These calculated values have been blurred a little, so none is exact.

In the case of diffusion of interstitial nitrogen in LaAlO3 (R-3c, rhombohedral, 1- charge state), the migration barrier for 3D diffusion from approximate DFT-HSE06 is about 1.19 eV.
If you need the highest transition-state energy among solute hops for gallium-vacancy-assisted migration of gallium-site beryllium in GaP (F-43m, zinc-blende, 4- charge state) (remark: The guest and the vacancy have formal charges of one sign, so they may repel, and be kept together only by the definition), approximate DFT-r2SCAN gives 2.1 eV.
For Ti on Zr's site next to interstitial O in monoclinic ZrO2 (P21/c), the metastable transition level ε(−1/−2) measured from the VBM at the approximate DFT-r2SCAN level of theory is 1.4 eV.
The pair binding energy (neutral defects, energy released on pairing) obtained with approximate DFT-HSE06 for a gallium atom occupying an aluminum lattice site complexed with a lanthanum atom occupying an aluminum lattice site (GaAl–LaAl) in corundum (Al2O3) is about 0.02 eV.
The table lists the approximate PBE0 transition level ε(0/−1) measured from the VBM for antisite boron on the nitrogen sublattice complexed with a carbon atom occupying a nitrogen lattice site (BN–CN) in hexagonal BN as about 3.34 eV.
Applied to Er on 4H-SiC(000-1) (remark: this method failed its lab check; 4f levels left out), approximate r²SCAN with HSE06 band edges gives the hole injection barrier as 0.03 eV.
Estimated metastable transition level ε(−1/−2) measured down from the CBM for a calcium atom occupying an yttrium lattice site complexed with a calcium atom occupying an yttrium lattice site (CaY–CaY) in cubic Y2O3 (approximate DFT-HSE06): about 4.48 eV.
For the valence band lineup (SnS2 measured from BiOBr) for a BiOBr/SnS2 heterobilayer (remark: this method failed a lab check: barrier for holes), the approximate r²SCAN+rVV10 with HSE06 band edges value is about 0.63 eV.
The approximate r²SCAN+rVV10 with HSE06 band edges value of the conduction band lineup (AlGa3N4 measured from LaAlO3) for monoclinic AlGa3N4(010) [wurtzite (11-20)]/rhombohedral LaAlO3(01-12) is -0.60 eV.
At the approximate DFT-r2SCAN level, the lowest energy found relative to the nearest-neighbour configuration for defects 4.17 Å apart in charge state -3 for Al on Hf's site next to C on O's site in HfZrO4 (Pc, an ordered alloy) is 0.09 eV.
Approximate r²SCAN+rVV10 with HSE06 band edges puts the conduction band lineup (SnSb2Te4 measured from Sb2Te2Se) for a SnSb2Te4/Sb2Te2Se heterobilayer at -0.04 eV.
